compound & symmetry & system & functional & remark & result \\
\hline
Hf4AlBi2N2 & P63/mmc & - & ML-r²SCAN+rVV10 & - & bulk modulus 89 GPa \\
RbCe(CO₃)₂ & C2/c, #15 & - & ML-r²SCAN+U & - & effective mass of electrons 37 mₑ \\
La₃Pt₂Fe intermetallic & Pnma, #62 & neutral V(Pt) defect, Pt-rich & ML-r²SCAN & - & formation energy E_f 2.74 eV \\
interface between In (101) and AlF₃ (011̄2) (rhombohedral trifluoride structure) & - & - & ML-r²SCAN+rVV10 & this method failed a lab check & interfacial cleavage energy 0.26 J m-2 \\
Ag₃In(AsO₄)₂ & C2/m, #12 & neutral V(Ag) defect, Ag-rich & ML-r²SCAN & - & formation energy E_f 0.77 eV \\
Sr dissolved in Ti at 750 K & - & - & ML-r²SCAN & - & grain boundary segregation free energy -0.47 eV \\
P₄O₆Pb & P2₁/c, #14 & - & ML-r²SCAN+rVV10 & - & effective mass of electrons 1.54 mₑ \\
barium zirconium sulfide BaZrS₃ & Pnma, #62 & F(S) defect & ML-r²SCAN+rVV10 with HSE06 band edges & further charges may be stable & (+/0) level relative to the valence band maximum 1.80 eV \\
H19C21Br4N3 & Fmm2 & O on Br's site & ML-HSE06 & further charges may be stable & (0/-) level relative to the valence band maximum 1.75 eV \\
amorphous 38.9ZnO-28.1MgO-24.9SnO₂-8.1In₂O₃ (mol%) & - & - & ML-r²SCAN & a learned potential made the glass & static dielectric constant 13.6 \\
Bi₂Nb₂O₂SeS & P4mm, #99 & interchange of one Bi atom and one Nb atom, charge: 0 & ML-r²SCAN & - & antisite pair formation energy (nearby sites) 3.90 eV \\
Na₂Li(NH₂)₃ & P4₂/m, #84 & - & ML-r²SCAN & - & static εr 9.1 \\
SrLaMgTaO6 & Pc & N on O's site, in the growth that favours it most & ML-r²SCAN with HSE06 band edges & further charges may be stable & defect formation enthalpy with the Fermi energy at midgap 1.32 eV \\
YAl2Sb3Te9 & P21/m & - & ML-r²SCAN+rVV10 & - & estimated band gap 0.91 eV \\
PtAl₄ intermetallic & Ccce, #68 & - & ML-r²SCAN & - & plasma frequency ωp 4.92 eV \\
YbFCl & P4/nmm, #129 & (103) face, from the bulk band edges & ML-HSE06 & - & valence band maximum below the vacuum level 4.24 eV \\
SnGeSe₃ & P2₁/c, #14 & - & ML-r²SCAN+rVV10 & - & estimated band gap 1.15 eV \\
Ba5Sc6O14 & Cmc21 & O vacancy & ML-r²SCAN with HSE06 band edges & further charges may be stable & (0/-) level relative to the valence band maximum 4.73 eV \\
CaZnO2 & R-3m & (10-14) surface & ML-r²SCAN+rVV10 & - & valence band maximum below the vacuum level 4.60 eV \\
lanthanum nickel zinc carbide La₂NiZnC & P4/mmm, #123 & (101) face & ML-r²SCAN & - & oxygen adsorption energy calculated with the r²SCAN functional -2.56 eV \\
amorphous Fe₅₀Co₃₁B₁₉ alloy & - & - & ML-r²SCAN & a learned potential made the glass & density 7.74 g/cm³ \\
crystalline Ta3AlC4 on amorphous ZrO2 with 2 O/nm² between them & - & - & ML-r²SCAN & a learned potential made the glass & unrelaxed work of separation 3.70 J m-2 \\
In₀.₁₂₅Ga₀.₈₇₅Sb–InP heterointerface, coherently strained to (001)-oriented In₀.₅₆₂₅Ga₀.₄₃₇₅As & - & - & ML-HSE06+SOC & this method failed a lab check & ΔEv (In₀.₁₂₅Ga₀.₈₇₅Sb relative to InP) 1.31 eV \\
Zr₂PdPt₉ intermetallic & P4/mmm, #123 & - & ML-r²SCAN & - & estimated band gap 0.00 eV \\